Estimates for ideal, clean interfaces

- KO(010) grown on CaSc2O4(001): surrogate r2SCAN+rVV10 work of separation W_sep 0.83 J/m2
- Pt2Ge3(201) grown on Rb2PtCl6(100): surrogate r2SCAN+rVV10 (remark: this method failed a lab check: work of separation) work of separation W_sep 0.33 J/m2
- BaMoO3(100) grown on FeB(110): surrogate r2SCAN+rVV10 work of separation W_sep 2.78 J/m2
- Nb2AlC(0001) grown on PbBr2(001): surrogate r2SCAN+rVV10 (remark: this method failed a lab check: work of separation) work of separation W_sep 1.88 J/m2
- Bi(0001) grown on MnPt(110): surrogate r2SCAN+rVV10 work of separation W_sep 1.41 J/m2
- Cs2SnCl6(100) grown on Si2CN4(100): surrogate r2SCAN+rVV10 work of separation W_sep 0.21 J/m2
- Pm-3m HfIr3(110) on Pnma Nd2S3(101): surrogate r2SCAN+rVV10 (remark: this method failed a lab check: work of separation) work of separation W_sep 2.33 J/m2
- TiAl(101) deposited on CaWO4(001): surrogate r2SCAN+rVV10 (remark: this method failed a lab check: a work of adhesion's change between two substrates) work of separation W_sep 1.44 J/m2
- Hf3AlN(001) grown on YNi2(111): surrogate r2SCAN+rVV10 work of separation W_sep 3.09 J/m2
- P-3m1 Ti2O(10-10) on P2/c GdTaO4(001): surrogate r2SCAN+rVV10 (remark: this method failed a lab check: work of separation) work of separation W_sep 2.7 J/m2
- R-3c GaF3(0001) on P4/nmm LaCuOSe(101): surrogate r2SCAN+rVV10 work of separation W_sep 1.33 J/m2
- AgMg(110) deposited on MoSi2(101): surrogate r2SCAN+rVV10 (remark: this method has passed no lab check, and failed one on pairs that react) work of separation W_sep 2.24 J/m2
- F-43m BeS(110) on I41/a CaMoO4(101): surrogate r2SCAN+rVV10 work of separation W_sep 0.77 J/m2
- CsO(011) grown on AlN(11-20): surrogate r2SCAN+rVV10 work of separation W_sep 0.36 J/m2
- Cu(111) grown on Mo2GaC(0001): surrogate r2SCAN+rVV10 work of separation W_sep 4.35 J/m2
- WB2(0001) grown on rhombohedral Al2O3(0001): surrogate r2SCAN+rVV10 (remark: this method failed a lab check: work of separation) work of separation W_sep 1.73 J/m2